Estimates from a network trained on simulations for possibly hypothetical materials (not simulated directly).

ML-DFT-HSE06 gives As6 Ge3 Hf1 Se17 in P-1 a predicted lowest direct bandgap including spin-orbit interaction of 1.68 eV. ML-DFT-HSE06 predicts that La1 Lu15 O24 in C2 has a predicted lowest direct bandgap including spin-orbit interaction of 5.31 eV. ML-DFT-r2SCAN gives Ba1 Hf1 Nb2 O8 in P-3m1 a predicted lowest direct bandgap including spin-orbit interaction of 4.71 eV. ML-DFT-r2SCAN gives Hf4 N8 Po1 Zn3 Zr1 in C2/m a predicted lowest direct bandgap including spin-orbit interaction of 0.94 eV. ML-DFT-r2SCAN predicts that Cd1 Np1 O6 Y1 in P-31c has a predicted lowest direct bandgap including spin-orbit interaction of 1.01 eV. ML-DFT-HSE06 gives Br1 Ca6 N1 Sn2 in P2/c a predicted lowest direct bandgap including spin-orbit interaction of 0.59 eV. ML-DFT-HSE06 predicts that Cl6 In2 Pb1 Tl2 in C2/m has a predicted lowest direct bandgap including spin-orbit interaction of 2.49 eV. ML-r2SCAN+rVV10 predicts that C5H15Te10IO2 in P-1 has a predicted lowest direct bandgap including spin-orbit interaction of 1.53 eV. ML-DFT-HSE06 gives C7H6N2S2 in P2_1/c a predicted lowest direct bandgap including spin-orbit interaction of 3.35 eV. ML-DFT-HSE06 predicts that Na2 S4 W1 in Pnma has a predicted lowest direct bandgap including spin-orbit interaction of 2.80 eV. ML-DFT-r2SCAN predicts that K3AuSn4 in Pmmn has a predicted lowest direct bandgap including spin-orbit interaction of 0.73 eV. ML-r2SCAN+rVV10 gives Rb2 S3 Te1 Y2 in P3m1 a predicted lowest direct bandgap including spin-orbit interaction of 1.89 eV. ML-DFT-HSE06 predicts that Lu5La11O24 in P1 has a predicted lowest direct bandgap including spin-orbit interaction of 4.91 eV. ML-r2SCAN+rVV10 gives Hf1 K2 Se3 in P2_1/m a predicted lowest direct bandgap including spin-orbit interaction of 1.56 eV. ML-DFT-r2SCAN predicts that TiMgRuSb in R32 has a predicted lowest direct bandgap including spin-orbit interaction of 0.63 eV. ML-GW (G0W0@r2SCAN) gives Cd3ZnS4 in P-43m a predicted lowest direct bandgap including spin-orbit interaction of 2.60 eV. ML-DFT-HSE06 gives Ge1 O11 Pt4 Sr4 in P-1 a predicted lowest direct bandgap including spin-orbit interaction of 1.92 eV. ML-DFT-HSE06 predicts that Ba1 Ge1 Mo1 O6 in P-31c has a predicted lowest direct bandgap including spin-orbit interaction of 3.05 eV. ML-DFT-HSE06 predicts that H4 K1 Li1 N2 in Pnma has a predicted lowest direct bandgap including spin-orbit interaction of 4.09 eV. ML-DFT-HSE06 gives Ag1 Au1 F4 in I4/mcm a predicted lowest direct bandgap including spin-orbit interaction of 2.63 eV. ML-DFT-HSE06 predicts that Au1 Mg1 Rb1 S1 Se1 in Cmme has a predicted lowest direct bandgap including spin-orbit interaction of 2.90 eV. ML-DFT-HSE06 predicts that Ag2 Cs1 Nb1 Te4 in Ama2 has a predicted lowest direct bandgap including spin-orbit interaction of 1.70 eV. ML-DFT-HSE06 gives C12H30Zr8O6Pt in P-1 a predicted lowest direct bandgap including spin-orbit interaction of 3.31 eV. ML-DFT-HSE06 predicts that C14H15Cl2HgN3 in P-1 has a predicted lowest direct bandgap including spin-orbit interaction of 3.29 eV. ML-GW (G0W0@r2SCAN) gives Al2 Cu1 O7 Sb2 in R32 a predicted lowest direct bandgap including spin-orbit interaction of 2.76 eV. ML-DFT-HSE06 gives PbFCl-type BaHBr a predicted lowest direct bandgap including spin-orbit interaction of 4.11 eV. ML-DFT-r2SCAN predicts that La1 Na4 O7 Se1 Tl1 in C2/c has a predicted lowest direct bandgap including spin-orbit interaction of 2.11 eV. ML-r2SCAN+rVV10 predicts that F1 La5 O7 in C2/m has a predicted lowest direct bandgap including spin-orbit interaction of 4.28 eV. ML-DFT-HSE06 gives C8H15N3S in P-1 a predicted lowest direct bandgap including spin-orbit interaction of 4.21 eV. ML-r2SCAN+rVV10 gives Ca8 Cl1 Sb5 in I-4 a predicted lowest direct bandgap including spin-orbit interaction of 1.34 eV. ML-r2SCAN+rVV10 gives Ag2 Fr2 I8 K3 Rb1 in Cm a predicted lowest direct bandgap including spin-orbit interaction of 3.07 eV. ML-DFT-r2SCAN predicts that Bi2 Lu3 O15 Re1 Zr2 in C2 has a predicted lowest direct bandgap including spin-orbit interaction of 2.03 eV.